Estimates from a network trained on simulations for possibly hypothetical materials

ML-DFT (r2SCAN) predicts that tetragonal Ba2Mg3GaGe4 [P-4m2, tetragonal] has a volume-normalised absorption cross-section of a small spherical particle in water over 400–700 nm of 11.9 μm²/μm³.

ML-DFT (r2SCAN) predicts that rhombohedral Y2HfAg9 [R-3m, rhombohedral] has a volume-normalised absorption cross-section of a small spherical particle in water over 400–700 nm of 29.8 μm²/μm³.

ML-DFT (r2SCAN) predicts that monoclinic La6Ag2C [P21/c, monoclinic] has a volume-normalised absorption cross-section of a small spherical particle in water over 400–700 nm of 24.7 μm²/μm³.

ML-DFT (r2SCAN) predicts that hexagonal Mg3GdPd2Ga3 [P-62m, hexagonal] has a volume-normalised absorption cross-section of a small spherical particle in water over 400–700 nm of 17.4 μm²/μm³.

ML-DFT (r2SCAN) predicts that tetragonal LaCeCu2O2P2 [P4mm, tetragonal] has a volume-normalised absorption cross-section of a small spherical particle in water over 400–700 nm of 7.39 μm²/μm³.

ML-DFT (r2SCAN) predicts that rhombohedral SrPd4ZnSn2 [R-3m, rhombohedral] has a volume-normalised absorption cross-section of a small spherical particle in water over 400–700 nm of 32.7 μm²/μm³.

ML-DFT (r2SCAN) predicts that Pt3Si2Ni [P-3m1] has a volume-normalised absorption cross-section of a small spherical particle in water over 400–700 nm of 17.3 μm²/μm³.

ML-DFT (r2SCAN) gives tetragonal Zr2Rh5GaSi2 [P4/mbm, tetragonal] a volume-normalised absorption cross-section of a small spherical particle in water over 400–700 nm of 14.0 μm²/μm³.

ML-DFT (r2SCAN) gives rhombohedral LaHf6Al12 [R-3m, rhombohedral] a volume-normalised absorption cross-section of a small spherical particle in water over 400–700 nm of 11.5 μm²/μm³.

ML-DFT (r2SCAN) predicts that monoclinic Mn2Pd2PtAu2 [C2/m, monoclinic] has a volume-normalised absorption cross-section of a small spherical particle in water over 400–700 nm of 13.6 μm²/μm³.

ML-DFT (r2SCAN) gives Ba8Pd3Cu [R-3m] a volume-normalised absorption cross-section of a small spherical particle in water over 400–700 nm of 36.1 μm²/μm³.

ML-DFT (r2SCAN) predicts that La2Co3P4 [P-4m2] has a volume-normalised absorption cross-section of a small spherical particle in water over 400–700 nm of 16.2 μm²/μm³.